Neural-network predictions for materials that may not exist (not simulated directly):

Calculations on thulium orthotantalate (I4<sub>1</sub>/amd) with ML-r²SCAN yield a Debye temperature θ<sub>D</sub> from the average phonon frequency of 682 K. With ML-r²SCAN, we obtain for Be<sub>4</sub>Ge<sub>2</sub>O<sub>7</sub>(OH)<sub>2</sub> (C2/c) a Debye temperature θ<sub>D</sub> from the average phonon frequency of 1304 K. With ML-r²SCAN, we obtain for RaSnTeO<sub>6</sub> (P312) a Debye temperature θ<sub>D</sub> from the average phonon frequency of 692 K. With ML-r²SCAN, we obtain for YTiPN (I4/m) a Debye temperature θ<sub>D</sub> from the average phonon frequency of 565 K. With ML-r²SCAN, we obtain for Ga<sub>3</sub>Te<sub>3</sub>ICl<sub>2</sub> (P3m1) a Debye temperature θ<sub>D</sub> from the average phonon frequency of 257 K. Calculations on Zn<sub>3</sub>Sc<sub>2</sub>TeO<sub>9</sub> (P6<sub>3</sub>mc) with ML-r²SCAN yield a Debye temperature θ<sub>D</sub> from the average phonon frequency of 681 K. With ML-r2SCAN+rVV10, we obtain for O4H10CdCl4F6N2 (C2/c) a Debye temperature θ<sub>D</sub> from the average phonon frequency of 1633 K. With ML-r²SCAN, we obtain for Ba<sub>2</sub>NiF<sub>6</sub> (barium nickel fluoride) (Immm) a Debye temperature θ<sub>D</sub> from the average phonon frequency of 414 K. Calculations on Ti(NO<sub>4</sub>)F (C2/c) with ML-r²SCAN yield a Debye temperature θ<sub>D</sub> from the average phonon frequency of 964 K. Calculations on MnTi<sub>2</sub>O<sub>5</sub> (manganese titanium oxide) (P-1) with ML-r2SCAN+U yield a Debye temperature θ<sub>D</sub> from the average phonon frequency of 713 K. Calculations on NaGdCr<sub>4</sub>S<sub>8</sub> (sodium gadolinium chromium sulfide) (Pmn2<sub>1</sub>) with ML-r²SCAN yield a Debye temperature θ<sub>D</sub> from the average phonon frequency of 448 K. Calculations on NbSe<sub>2</sub>Br<sub>2</sub> (C2/m) with ML-r2SCAN+rVV10 yield a Debye temperature θ<sub>D</sub> from the average phonon frequency of 301 K. Calculations on HfWRe<sub>2</sub>N<sub>6</sub> (hafnium tungsten rhenium nitride) (C222<sub>1</sub>) with ML-r²SCAN yield a Debye temperature θ<sub>D</sub> from the average phonon frequency of 826 K. With ML-r²SCAN, we obtain for Ca<sub>14</sub>ScB<sub>15</sub>O<sub>38</sub> (Pnma) a Debye temperature θ<sub>D</sub> from the average phonon frequency of 1008 K. Calculations on Cs<sub>3</sub>AlAs<sub>2</sub> (cesium aluminum arsenide) (Ibam) with ML-r²SCAN yield a Debye temperature θ<sub>D</sub> from the average phonon frequency of 212 K. With ML-r²SCAN, we obtain for NdP<sub>2</sub>O<sub>4</sub>I (P4/mmm) a Debye temperature θ<sub>D</sub> from the average phonon frequency of 716 K.